# Learned estimates of DFT results for real and hypothetical materials

crystal & theory & remark & n-type Schottky barrier height [eV] \\
\hline
Sr on AlGaN2(0001) & ML-r2SCAN with HSE06 band edges & this method failed a lab check & 0.68 \\